Machine-learning estimates, not calculations

Task: estimate the ML-predicted r2SCAN+rVV10 result for a hexagonal Zr₅Si₃(101̄0)/cubic MgAl₂O₄(110) junction (remark: this method failed a lab check: work of separation).
Answer: W_sep 2.08 J/m^2

Task: estimate the ML-predicted r2SCAN+rVV10 result for a hexagonal NbSi₂(0001)/β-ThCl₄(101) junction (remark: this method failed a lab check: work of separation).
Answer: W_sep 0.67 J/m^2